These calculated values have been blurred a little, so none is exact

| crystal | space group | system | method | remark | result |
|---|---|---|---|---|---|
| rhombohedral LaAlO3 | R-3c | Mg on Al's site next to a vacancy of O | approximate HSE06 | - | binding energy (attraction positive) for Mg_Al(0) + v_O(+2) → Mg_Al–v_O(+2) 0.86 eV |
| alpha-Al2O3 | - | complex of substitutional C on the Al sublattice and a Cl atom occupying an O site | approximate HSE06 | C_Al–Cl_O can rearrange into a lower defect | binding energy (positive if they attract) (between neutral defects) 5.22 eV |
| hexagonal La2O3 | P-3m1 | first-neighbour pair formed by Al on the La sublattice and Al substituting for La | approximate HSE06 | some electrons of Al_La–Al_La(-2) may be the host's own | binding energy associated with Al_La(-1) + Al_La(-1) → Al_La–Al_La(-2) -0.3 eV |
| diamond cubic Si | Fd-3m | nearest-neighbour pair of the Zn-on-Si substitution and a single Sb atom replacing Si | approximate HSE06 | - | fixed-charge binding energy (q = 0) 0.25 eV |
| monoclinic HfO2 | - | N_O-N_O complex | approximate HSE06 | - | neutral-state association energy 1.48 eV |
| germanium | - | In at a site normally held by Ge adjacent to Al at a site normally held by Ge | approximate HSE06 | - | complex binding energy, Al_Ge(-1) + In_Ge(-1) + 2 h⁺ → Al_Ge–In_Ge(0) -0.12 eV |
| HfZrO4 | Pc | Sr_Hf-H_i complex, an ordered alloy | approximate HSE06 | - | energy lowering upon pairing, Sr_Hf(-2) + H_i(-1) → Sr_Hf–H_i(-3) 0.31 eV |
| zircon, ZrSiO4 | - | nearest-neighbor pair of a H atom at an interstitial site and Y substituting for Zr | approximate HSE06 | - | binding energy (positive if they attract) (between neutral defects) 6.03 eV |